ML estimates for possibly hypothetical materials.

formula; space group; system; functional; remark; result
Ag(100)/1L PbI2 junction; -; -; ML-r2SCAN+rVV10 with HSE06 band edges; this method failed a lab check; barrier height ΦBn -0.2 eV
La3PdGa3; C2/m; -; ML-r2SCAN, from the Fermi surface; -; mean intraband plasma frequency 2.1 eV
CdBeTe2; I-42d; Cu-for-Cd substitution, at the defect's most favorable μ limit; ML-r2SCAN+rVV10 with HSE06 band edges; further charges may be stable; E_form (EF at midgap) -0.3 eV
non-crystalline 49.3Ta2O5–50.7ZrO2 (mol%); -; -; ML-r2SCAN+rVV10; a learned potential made the glass; Young's modulus 104 GPa
InAlP (In content 75%)–AlAsSb (Sb content 56.25%) heterointerface, pseudomorphic on InP(001); -; -; ML-HSE06 + spin-orbit coupling; this method failed a lab check; ΔEv (In0.75Al0.25P relative to AlAs0.4375Sb0.5625) -0.6 eV
Ca2Sn7O16; R-3; Sb on Sn's site; ML-hybrid DFT (HSE06); further charges may be stable; (+/0) defect level above the top of the valence band 3.8 eV
Ni31Pt12; P321; neutral Ni vacancy, in the nickel-rich limit; ML-DFT (r2SCAN); -; formation energy 0.9 eV
Mg3Fe8Ir12W16; P-3m1; -; ML-DFT (r2SCAN); -; plasma frequency 2.5 eV
Mg3AsSb; P21/m; -; ML-r2SCAN+rVV10; -; average electron effective mass 0.3 mₑ
Zn2AlO4(310) surface; Fd-3m; -; ML-DFT (r2SCAN); -; E_surf 1.0 J/m^2
strontium hafnium oxide (SrHfO3); Pnma; N-for-O substitution; ML-r2SCAN with HSE06 band edges; further charges may be stable; (+/0) defect level above the top of the valence band 1.8 eV
Ni4B3 on CdS(0001); -; -; ML-DFT (r2SCAN); -; interfacial energy σ 1.3 J/m^2
CaZnS2; P3m1; -; ML-DFT (r2SCAN); -; average electron effective mass 0.3 mₑ
CuBe3BS5; C2221; -; ML-rev-vdW-DF2; -; ΔHf -0.8 eV/atom
HfAgZn2; Cmcm; -; ML-DFT (r2SCAN); -; estimated E_gap 0.0 eV
Ni3Sn4(100) [C2/m] on InAs(110) [F-43m]; -; -; ML-r2SCAN+rVV10 with HSE06 band edges; this method failed a lab check; barrier height ΦBn -0.2 eV
Y2Mo3Se12; P-421m; -; ML-DFT (r2SCAN); -; effective hole mass 4 mₑ
Y9In3SeS2; C2/c; -; ML-r2SCAN+rVV10; -; incompressibility 66 GPa
CuAl5S8; F-43m; (331) surface; ML-r2SCAN+rVV10; -; VBM depth below vacuum 5.7 eV
Y3CrSe6; Cmc21; -; ML-r2SCAN+rVV10; -; elastic shear modulus 25 GPa
Cd(0001) on ZnO(10−10); -; -; ML-r2SCAN+rVV10; this method failed a lab check; ideal work of separation (W_sep) 1.0 J/m^2
La2Hf30Zr15N3; Cm; -; ML-r2SCAN, quasi-harmonic to first order; -; mean linear thermal expansion coefficient at 300 K from r2SCAN 7 ×10⁻⁶ K⁻¹
CdCu3Hg4BiSe9; P3m1; -; ML-r2SCAN+rVV10; -; ΔHf -0.2 eV/atom
Nb(110)/1L PtTe2 junction; -; -; ML-r2SCAN+rVV10 with HSE06 band edges; this method failed a lab check; barrier height ΦBn 1.0 eV
C16H8Br2F4N2; P-1; -; ML-hybrid DFT (HSE06); -; estimated E_gap 4.0 eV
BaSrAsF(102) surface; P4/nmm; -; ML-DFT (r2SCAN); -; VBM depth below vacuum 2.8 eV
Mo2Cu3Sn8; I-43d; -; ML-DFT (r2SCAN); -; estimated E_gap 0.0 eV
Al0.125Ga0.875As/In0.3125Al0.6875As0.125P0.875 on In0.4375Al0.5625P(001); -; -; ML-HSE06 + spin-orbit coupling; this method failed a lab check; ΔEc (In0.3125Al0.6875As0.125P0.875 relative to Al0.125Ga0.875As) -0.1 eV
Ca2Sc3Ru3; P4/mmm; -; ML-DFT (r2SCAN); -; ΔHf -0.3 eV/atom
Zr2Al4ZnGe4S19; P2/m; -; ML-r2SCAN+rVV10; -; ΔHf -1.0 eV/atom
Mg2GeS4; Pnma; Ge on S's site; ML-DD-RSH-CAM; further charges may be stable; (+/0) defect level above the top of the valence band 2.4 eV
SrGa2N2(11-22) surface; P63/mmc; -; ML-DFT (r2SCAN); -; E_surf 0.9 J/m^2